Estimated by a model fitted to DFT

| formula | symmetry | system | method | remark | result |
|---|---|---|---|---|---|
| θ-Al2O3 | C2/m | Cu on Al's site next to interstitial Cl | surrogate hybrid DFT (HSE06) | shallow levels aren't counted | transition level above valence band (+1/0) 1.12 eV |
| α-quartz SiO2 | P3_221 | P–Y complex (PSi–YSi) | ML-hybrid DFT (HSE06) | shallow levels aren't counted | transition level above valence band (0/-2) 6.66 eV |
| monoclinic HfO2 | P21/c | F on O's site next to La on Hf's site | estimated hybrid DFT (HSE06) | shallow levels aren't counted | transition level above valence band (0/-2) 5.6 eV |
| β-Ga2O3 | C2/m | Ge–Na complex (Ge_Ga–Na_i) | ML-hybrid DFT (HSE06) | shallow levels aren't counted | transition level above valence band (+2/0) 4.03 eV |
| Si | - | Li–Si complex (Li_i–Si_i) | estimated hybrid DFT (HSE06) | shallow levels aren't counted | transition level above valence band (+1/0) 0.6 eV |
| ordered Hf0.5Zr0.5O2 | Pc | Sb–vacancy complex (SbZr–VHf), long-range-ordered alloy | estimated hybrid DFT (HSE06) | shallow levels aren't counted | transition level above valence band (0/-3) 1.72 eV |
| beta-Si3N4 | - | C–Sc complex (CN–ScSi) | surrogate hybrid DFT (HSE06) | shallow levels aren't counted | transition level above valence band (+1/0) 0.44 eV |
| AlN | - | In–Fe complex (In_Al–Fe_i) | ML-estimated hybrid DFT (HSE06) | shallow levels aren't counted | transition level above valence band (+3/+2) 0.23 eV |